A fitted model's guesses for materials that may not exist (not simulated directly):

When a Te antisite on the Y site in O<sub>6</sub>TeY<sub>2</sub> (space group P2<sub>1</sub>2<sub>1</sub>2<sub>1</sub>) (at the chemical potential limit most favorable to the defect) is calculated with ML-r2SCAN with HSE06 band edges (remark: further charges may be stable), the defect formation energy E^f for a mid-gap Fermi level is 0.56 eV.